According to ML-r²SCAN, BiVS2 in R-3m has a plasma frequency ωp of 4.77 eV. At the ML-HSE06 level, PdNbO4 in Pc shows a predicted VBM–CBM gap of 1.36 eV. According to ML-r2SCANh, Mg16Sn15RuO48 in R3 has a predicted VBM–CBM gap of 1.89 eV. At the ML-r²SCAN level, the neutral Ti vacancy in TiHf9O20 in C2/m (Ti-rich) shows a defect formation energy of 15.08 eV. At the ML-r²SCAN level, PdSn on β-Ga2O3(001) shows an energy per unit interface area of 1.53 J/m^2. At the ML-r2SCAN with HSE06 band edges level, Li on Mg's site in Mg4Cd2Si5GeP12 in I-4 (in the growth that favours it most) (remark: further charges may be stable) shows a defect formation enthalpy with the Fermi energy at midgap of 0.50 eV. At the ML-r²SCAN level, SrCuP in I-42d shows an ε(0) of 18.7. At the ML-r2SCAN+rVV10 level, the NbRh3 (100)/MgB7 (010) interface (remark: this method failed a lab check) shows an ideal work of separation of 3.42 J/m^2. According to ML-HSE06 + spin-orbit coupling, the junction between Ga0.1875In0.8125As and Ga0.1875Al0.8125Sb grown on GaAs(001) (remark: this method failed a lab check) has a valence band discontinuity ΔEv (positive if higher in the first layer) of -0.52 eV. According to ML-r²SCAN, a Sr5Ga2F16(010) slab in Ccce has a surface energy of 0.49 J/m^2. At the ML-r2SCAN+rVV10 level, the hexagonal GaN (10-10)/Bi2Te2S (0001) interface (remark: this method failed a lab check) shows an ideal work of separation of 0.44 J/m^2. According to ML-r²SCAN, HfMo2Sb in Cmcm has a predicted VBM–CBM gap of 0.00 eV. According to ML-r2SCAN with HSE06 band edges, a Li dopant on a Zn site in ZnP2S6 in C2/c (remark: further charges may be stable) has a trap level Et − Ev (0/-) of 0.62 eV. According to ML-HSE06 + spin-orbit coupling, In0.5625Ga0.4375As0.5Sb0.5/GaAs0.375Sb0.625 on GaSb(001) (remark: this method failed a lab check) has a valence band discontinuity ΔEv (positive if higher in the first layer) of -0.16 eV. According to an ML model of a dielectric-dependent hybrid + spin-orbit coupling, the junction between LaY0.75Sc0.25O3 and BiIn0.75Sc0.25O3 grown on BaTiO3(001) (remark: this method failed a lab check) has a conduction band discontinuity ΔEc (positive if higher in the second layer) of -2.24 eV. At the ML-r²SCAN level, amorphous HfO2 covered by crystalline Ta3ZrC4, with 7 interfacial O atoms per nm² (remark: a learned potential made the glass) shows an unrelaxed W_sep of 2.52 J/m^2.